Estimates, from a fitted model

# ML-estimated ionisation potential [eV]; ML-estimated fundamental band gap [electron volts]; ML-estimated room-temperature thermal conductivity [W/(m K)]
NaTlS = 4.28 1.9 0.9
Zr2BF11 = 11.40 8.3 2.4
MgAl2SeS3 = 6.89 4.0 2.1
RbSnBr3 (space group Pm-3m, cubic) = 5.81 1.9 0.75
I8NbSb = 5.97 1.3 0.54
As0.86P0.14 = 5.07 0.41 5.6
Ga1.69In0.31N2 = 6.36 2.8 28
K2TiAgF6 = 5.77 3.1 1.2
Tl5Ag9S7 = 4.83 1.2 0.30
RbHgBr2 = 6.42 3.1 0.47